Estimates for ideal, clean interfaces

ML-predicted r2SCAN+rVV10 predicts that cubic TiIr<sub>3</sub>(110) on an orthorhombic MoO<sub>3</sub>(100) substrate (remark: this method failed a lab check: work of separation) has an interfacial work of separation of 2.05 J/m².
ML-predicted r2SCAN+rVV10 gives P21/m HfTe3(001) on Ibam Ti6Ge5(011) an interfacial work of separation of 1.94 J/m².
ML-predicted r2SCAN+rVV10 predicts that α-Co<sub>2</sub>Si(100) on a cubic MgTe<sub>2</sub>(110) substrate (remark: this method failed a lab check: work of separation) has an interfacial work of separation of 2.43 J/m².
ML-predicted r2SCAN+rVV10 predicts that trigonal Te(10-10) on a cubic MgS(100) substrate has an interfacial work of separation of 0.3 J/m².
ML-predicted r2SCAN+rVV10 gives orthorhombic ScGe(010) on a tetragonal BaTiO<sub>3</sub>(110) substrate (remark: this method failed a lab check: work of separation) an interfacial work of separation of 1.51 J/m².
ML-predicted r2SCAN+rVV10 predicts that orthorhombic Ag<sub>3</sub>PS<sub>4</sub>(010) on a tetragonal MgH<sub>2</sub>(110) substrate has an interfacial work of separation of 0.75 J/m².
ML-predicted r2SCAN+rVV10 predicts that orthorhombic CaAg(001) on a cubic PrB<sub>6</sub>(111) substrate has an interfacial work of separation of 1.4 J/m².
ML-predicted r2SCAN+rVV10 gives Cmce Ga(100) on P6/mmm NbB2(10-11) an interfacial work of separation of 1.92 J/m².
ML-predicted r2SCAN+rVV10 predicts that orthorhombic ZrSi(111) on a rhombohedral NiS(11-20) substrate has an interfacial work of separation of 2.07 J/m².
ML-predicted r2SCAN+rVV10 predicts that rhombohedral BaGeF<sub>6</sub>(10-10) on an orthorhombic MgSiN<sub>2</sub>(010) substrate has an interfacial work of separation of 0.78 J/m².
ML-predicted r2SCAN+rVV10 gives rhombohedral MgAl<sub>2</sub>Se<sub>4</sub>(0001) on a scheelite-type CaWO<sub>4</sub>(101) substrate an interfacial work of separation of 0.29 J/m².
ML-predicted r2SCAN+rVV10 predicts that Fe(110) bonded to Ti-terminated CaTiO<sub>3</sub>(010) (remark: this method failed a lab check: a work of adhesion's change between two substrates) has an interfacial work of separation of 2.02 J/m².
ML-predicted r2SCAN+rVV10 gives hexagonal WC(10-11) on a tetragonal Ti<sub>2</sub>N(210) substrate an interfacial work of separation of 4.57 J/m².
ML-predicted r2SCAN+rVV10 gives Ag(111) bonded to MgCO<sub>3</sub>(10−14) (remark: this method failed a lab check: a work of adhesion's change between two substrates) an interfacial work of separation of 0.47 J/m².
ML-predicted r2SCAN+rVV10 gives cubic BaNbO<sub>3</sub>(110) on an orthorhombic CaZrO<sub>3</sub>(100) substrate (remark: this method failed a lab check: work of separation) an interfacial work of separation of 2.97 J/m².
ML-predicted r2SCAN+rVV10 predicts that ReO3-type ScF<sub>3</sub>(110) on a cubic Rb<sub>2</sub>TeCl<sub>6</sub>(110) substrate has an interfacial work of separation of 0.31 J/m².